The numbers that follow are not calculations or measurements: all are machine-learned estimates of what the specified method would give. Some random noise has been added.

At the ML-HSE06 level, the neutral complex binding energy for substitutional Si on the N site with an extra Ru atom between lattice sites as its nearest neighbour in BN (F-43m) is 4.3 eV.
[ML-HSE06] The pair stabilization energy (energy saved by combining two neutral defects into a neutral complex) for vanadium at a site normally held by Si with H substituting for N as its nearest neighbour in Si3N4 (P63/m) is 3.69 eV.
The ML-HSE06 data give the neutral binding energy (referenced to the two isolated neutral defects, positive if pairing is favoured) for SiC (F-43m) containing the Cr_i defect and Ta at a site normally held by Si as nearest neighbours as 0.9 eV.
The ML-HSE06 defect binding energy (pair and separate parts all uncharged, positive means bound) for interstitial Al and one Sb atom in place of a host Ge atom on neighbouring sites in quartz-type GeO2 is about 2.14 eV.
Next is the 1NN complex of one F atom in an interstitial position with a single C atom replacing N in bulk hexagonal BN, where ML-HSE06 puts the neutral-pair binding energy (positive when the pair is more stable than its separate neutral parts) at 1.8 eV.
With the ML-HSE06 functional, the pair binding energy (neutral charge states, negative if unbound) for the Co-on-W substitution immediately neighbouring a single F atom replacing S in monolayer WS2 works out to 2.7 eV.
With ML-HSE06, the pair stabilization energy (energy saved by combining two neutral defects into a neutral complex) for the nearest-neighbour pair of the Ce vacancy and a single As atom replacing Ce in CeO2 is 1.9 eV.
The ML-HSE06 number for the pairing energy (isolated neutral defects minus neutral pair, positive if bound) of an empty Te lattice site and the Ge-on-Cd substitution side by side in zinc-blende CdTe is 1.27 eV.
For the first-neighbour pair formed by Bi at a site normally held by Si and Pt at an interstitial site in β-Si3N4, the ML-HSE06 pair stabilization energy (energy saved by combining two neutral defects into a neutral complex) is 1.17 eV.
In the case of the nearest-neighbour pair of one Sb atom in place of a host S atom and W at a site normally held by Zn in zinc-blende ZnS, the defect-pair binding energy (all species neutral, positive for attraction) from ML-HSE06 is 3.7 eV.
Note on one S atom in place of a host C atom in the first coordination shell of an interstitial F atom in 3C-SiC: pair dissociation energy (energy needed to split the neutral pair into isolated neutral defects) with ML-HSE06 is about 2.2 eV.
ML-HSE06 | In occupying one Ge site with C at a site normally held by O as its nearest neighbour in quartz-type GeO2 | pairing energy (isolated neutral defects minus neutral pair, positive if bound) | about 2.5 eV
In the ML-HSE06 description of the 1NN complex of the Si vacancy with vanadium substituting for Zr in zircon, ZrSiO4 (remark: all defects neutral), the defect-defect binding energy is 5.5 eV.
For the pair binding energy (neutral charge states, negative if unbound) for a single C atom replacing Mo directly beside a single Zn adatom in monolayer MoS2, the ML-HSE06 value is 3.60 eV.
System: interstitial B immediately neighbouring Ca at a site normally held by Ga in zinc-blende GaP; functional: ML-HSE06; complex binding energy (sum of the two neutral formation energies minus that of the neutral pair): 2.94 eV.
The entry for zinc-blende AlAs with the In_Al substitutional defect sitting right next to the As vacancy records the ML-HSE06 pairing energy (isolated neutral defects minus neutral pair, positive if bound) as 1.3 eV.
